Y3ThSbPd (space group P-62m) | ML-r2SCAN | shear modulus 31 GPa